Estimated by a model fitted to DFT

- chalcopyrite AgInTe$_2$(110) covered by orthorhombic ZrGe$_2$(010): ML-r²SCAN+rVV10 (remark: this method failed a lab check: work of separation) work of separation 1.31 J m⁻²